Compound  Method  Remark  Result
amorphous Y64Ba28Si8 oxide  ML-r²SCAN+rVV10  a learned potential made the glass  mass density ρ_m 5.02 g/cc
W(Cl) alloy at 750 K  ML-r²SCAN  -  Gibbs free energy of grain boundary segregation -2.79 eV